Machine-learning estimates, not calculations

Crystal; Symmetry; System; Functional; Remark; Result
alpha-aluminium oxide; -; complex formed by substitutional Ag on the Al site and the Cu interstitial (Ag_Al–Cuᵢ); surrogate HSE06; shallow levels aren't counted; (+2/+1) thermodynamic transition level above the valence band edge 0.8 eV
C (carbon); Fd3̄m, cubic; complex formed by Be on a lattice site and the O interstitial (Be_C–Oᵢ); estimated HSE06; shallow levels aren't counted; (0/-1) thermodynamic transition level above the valence band edge 2.61 eV
4H-carborundum; P6₃mc, hexagonal; complex formed by substitutional O on the Si site and the N interstitial (O_Si–Nᵢ); ML-HSE06; shallow levels aren't counted; (+1/0) thermodynamic transition level above the valence band edge 1.23 eV
m-hafnium dioxide; -; complex formed by substitutional Nb on the Hf site and the Cu interstitial (Nb_Hf–Cuᵢ); ML-HSE06; shallow levels aren't counted; (0/-2) thermodynamic transition level above the valence band edge 5.13 eV